Estimated by a model fitted to DFT

1. cubic Cu3Au (110) on top of cubic LaAlO3 (110): ML-r²SCAN+rVV10 (remark: this method failed a lab check: work of separation) W_sep 1.51 J/m²
2. cubic Rb2Te (111) on top of orthorhombic InGaN2 (100) [wurtzite (11-20)]: ML-r²SCAN+rVV10 W_sep 0.5 J/m²
3. tetragonal NbPd3 (001) on top of trigonal ZrSe2 (0001): ML-r²SCAN+rVV10 (remark: this method failed a lab check: work of separation) W_sep 1.49 J/m²
4. C2/c Ba2ZnO3(010) on Pm-3m BaZrO3(110): ML-r²SCAN+rVV10 W_sep 1.05 J/m²
5. Cmcm Nb2B3(010) on Pm-3m HfRu(111): ML-r²SCAN+rVV10 W_sep 4.41 J/m²
6. P4/mmm CoPt(100) on Fm-3m YH2(111): ML-r²SCAN+rVV10 W_sep 2.83 J/m²
7. orthorhombic W2C (101) on top of rhombohedral Bi4Te3 (10-11): ML-r²SCAN+rVV10 (remark: this method failed a lab check: work of separation) W_sep 2.17 J/m²
8. tetragonal TaNi2 (001) on top of cubic Fe4N (100): ML-r²SCAN+rVV10 W_sep 4.67 J/m²
9. tetragonal RuO2 (100) on top of cubic BN (110): ML-r²SCAN+rVV10 (remark: this method failed a lab check: work of separation) W_sep 1.14 J/m²
10. cubic Fe (110) on top of tetragonal V3B2 (201): ML-r²SCAN+rVV10 W_sep 5.52 J/m²
11. Im-3m V(110) on I4/mmm La2BiO2(103): ML-r²SCAN+rVV10 W_sep 2.3 J/m²
12. orthorhombic PtSi (101) on top of trigonal ZrTe2 (0001): ML-r²SCAN+rVV10 W_sep 0.73 J/m²